ML-r2SCAN gives ScZr$_{2}$N$_{2}$(010) (Immm, no. 71) a work function of 2.92 eV.
ML-r2SCAN+rVV10 predicts that Mg$_{4}$Pd$_{4}$Si$_{3}$(100) (C2/c, no. 15) has a work function of 3.96 eV.
ML-r2SCAN predicts that the (11-22) surface of Na2W6N9 (P-62m) has a work function of 4.23 eV.
ML-r2SCAN predicts that the (10-10) surface of Ba2MgC (P63/mmc) has a work function of 2.31 eV.
ML-r2SCAN gives RuPtBe2(2 1 0) (Fm-3m) a work function of 4.66 eV.
ML-r2SCAN gives Ta$_{4}$Fe$_{6}$CoNi$_{2}$(01-12) (R-3m, no. 166) a work function of 4.37 eV.
ML-r2SCAN predicts that MoCrC$_{2}$(001) (Pmm2, no. 25) has a work function of 4.66 eV.
ML-r2SCAN predicts that HfCuAlAs(102) (P4/nmm, no. 129) has a work function of 4.14 eV.